* MoGaBaCeO6 [F-43m, #216]: ML-DFT-r2SCAN bulk modulus 186 GPa
* LuAl7GaCuO14 [F-43m], (110) surface: ML-DFT-r2SCAN ionization energy 4.04 eV
* GdGaO3 [R-3c], (10-11) surface: ML-r2SCAN+U ionization energy 6.23 eV
* Cs4PdAs2O8 [P-1, #2]: ML-DFT-r2SCAN electron effective mass 11.5 electron masses